# Learned estimates of DFT results for possibly hypothetical materials (not simulated directly)

| Crystal | Space group | Theory | Estimated bandgap energy [eV] |
|---|---|---|---|
| MnSi14Ge8Te30S14 | #122 | ML-DD-r²SCANH | 1.61 |